P₃O₅ (P2/c); ML-r2SCAN+U; vibrational free energy (200 K) 80 meV/atom
Ba₃Cu₆SnGe₂S₁₂ (P-42₁m); ML-r2SCAN+rVV10; vibrational free energy (200 K) 9 meV/atom
ZrCo₂ (P6/mmm); ML-r2SCAN meta-GGA; vibrational free energy (200 K) 13 meV/atom
AlSiTe (R-3m); ML-r2SCAN+rVV10; vibrational free energy (200 K) 22 meV/atom